Formula & Method & Valence band discontinuity ΔE$_v$ (positive if higher in the film) [eV] \\
\hline
hexagonal GaN (10$\bar{1}$0) deposited on PtS (110) & ML-r2SCAN+rVV10 with HSE06 band edges & -0.98 \\
LaOF (100) deposited on GaAs (111)B & ML-r2SCAN+rVV10 with HSE06 band edges & -3.12 \\